Within ML-r2SCAN meta-GGA, Hf2Pt4Al3Si (P-4m2) is found to have an unscreened plasma energy of the conduction electrons of 3.61 eV. Within ML-r2SCAN meta-GGA, Mn4Co4Ni (P-3m1) is found to have an optical absorption per unit volume of a small spherical particle in water between 400 and 700 nm of 14.1 μm²/μm³.